Machine-learning estimates, not calculations

estimated r2SCAN+rVV10 run on Pnma ThSe₂(100) grown on Fm3̄m KCl(100) finished: work of separation = 0.2 J/m²
estimated r2SCAN+rVV10 run on Fm3̄m Co₂MnGa(110) grown on Fd3̄m YPt₂(110) finished: work of separation = 3.5 J/m²
estimated r2SCAN+rVV10 run on Pnma PtSi(100) grown on P4₂/mnm MnF₂(101) (remark: this method failed a lab check: work of separation) finished: work of separation = 0.9 J/m²
estimated r2SCAN+rVV10 run on P6₃/mmc Be(0001) grown on Fd3̄m ZrW₂(100) finished: work of separation = 4.1 J/m²
estimated r2SCAN+rVV10 run on P6₃/m Nb₃Te₄(101̄0) grown on P4̄2₁c Pd₄S(110) finished: work of separation = 2.1 J/m²
estimated r2SCAN+rVV10 run on Fm-3m ThGe(100) on I-42m Cu2CdSiTe4(001) (remark: this method failed a lab check: work of separation) finished: work of separation = 1.2 J/m²
estimated r2SCAN+rVV10 run on I4/mmm Pt₂Si(100) grown on Ibam Ti₆Ge₅(011) finished: work of separation = 3.5 J/m²
estimated r2SCAN+rVV10 run on I4̄2d AgAlSe₂(110) grown on Fm3̄m Mg₂Sn(111) finished: work of separation = 0.7 J/m²
estimated r2SCAN+rVV10 run on P6/mmm ZrB₂(112̄0) grown on R3̄c LaAlO₃(011̄2) (remark: this method failed a lab check: work of separation) finished: work of separation = 2.5 J/m²
estimated r2SCAN+rVV10 run on Fm3̄m CoSi₂(111) grown on P4̄m2 CdZnTe₂(112) [zincblende (110)] (remark: this method failed a lab check: work of separation) finished: work of separation = 0.7 J/m²
estimated r2SCAN+rVV10 run on P21/c SrNb2O6(101) on R-3m UO2F2(0001) finished: work of separation = 0.4 J/m²
estimated r2SCAN+rVV10 run on Cmc21 Sr2Nb2O7(010) on Pa-3 PtP2(110) finished: work of separation = 0.7 J/m²
estimated r2SCAN+rVV10 run on Cmc21 Ag2GeS3(110) on P-421m BaS3(100) finished: work of separation = 0.6 J/m²
estimated r2SCAN+rVV10 run on Fm-3m Ag(100) on Pm-3m ZrIr3(100) finished: work of separation = 3.8 J/m²
estimated r2SCAN+rVV10 run on Pm3̄m HfRu(110) grown on P4₂/mnm SnO₂(100) (remark: this method failed a lab check: work of separation) finished: work of separation = 4.5 J/m²
estimated r2SCAN+rVV10 run on Pm3̄m ZrRu(110) grown on Pnma Ni₂Si(101) finished: work of separation = 4.2 J/m²
estimated r2SCAN+rVV10 run on P21/m PbTi3O7(001) on R-3m RbErO2(10-14) finished: work of separation = 1.6 J/m²
estimated r2SCAN+rVV10 run on P4/mmm TaRu(110) on R-3m Sb(0001) finished: work of separation = 2 J/m²
estimated r2SCAN+rVV10 run on C2/m Al₂O₃(100) grown on C2/c Ta₂O₅(100) finished: work of separation = 1.2 J/m²
estimated r2SCAN+rVV10 run on P4₂/m PdS(110) grown on P4₂/mnm MgH₂(110) finished: work of separation = 1.2 J/m²
estimated r2SCAN+rVV10 run on P3̄1c Ti₃O(101̄1) grown on P3̄m1 Ta₂C(0001) finished: work of separation = 4.3 J/m²
estimated r2SCAN+rVV10 run on Pa3̄ RuS₂(100) grown on C2/m Al₂O₃(100) finished: work of separation = 0.5 J/m²
estimated r2SCAN+rVV10 run on Fd3̄m NdPt₂(100) grown on I4₁/amd TiO₂(112) (remark: this method failed a lab check: work of separation) finished: work of separation = 2.2 J/m²
estimated r2SCAN+rVV10 run on Fm3̄m HfB₁₂(111) grown on Pm3̄m TbZn(100) finished: work of separation = 4.4 J/m²